* K3V3O8 in P-3m1, at T = 300 K: ML-r2SCAN isotope-pure lattice thermal conductivity (LTC) 1.57 W/(m K)